Q: What does ML-r²SCAN give for POF3 (P212121) (at 300 K)?
A: The phononic part of the thermal conductivity is 1.24 W/m·K.

Q: What does ML-r²SCAN give for Mg2NbN3 (C2/c) (300 K)?
A: The phononic part of the thermal conductivity is 21.4 W/m·K.

Task: estimate the ML-r2SCAN+U result for Be2NbCr2Ge2WO13 (C2/m) (300 K).
Answer: phononic part of the thermal conductivity 16.2 W/m·K

Task: estimate the ML-r²SCAN result for DyAsO4 (I41/amd) (at 300 K).
Answer: phononic part of the thermal conductivity 11.1 W/m·K

Q: What does ML-r2SCAN+rVV10 give for PtSnF6 (C2/m) (300 K)?
A: The phononic part of the thermal conductivity is 2.53 W/m·K.

Task: estimate the ML-r2SCAN+rVV10 result for Sr2ZnAs2 (Ibam) (300 K).
Answer: phononic part of the thermal conductivity 2.24 W/m·K

Q: What does ML-r²SCAN give for LuBiCl6 (R3) (at 300 K)?
A: The phononic part of the thermal conductivity is 0.67 W/m·K.

Q: What does ML-r2SCAN+U give for HoCu3Al4O12 (Im-3) (at 300 K)?
A: The phononic part of the thermal conductivity is 8.0 W/m·K.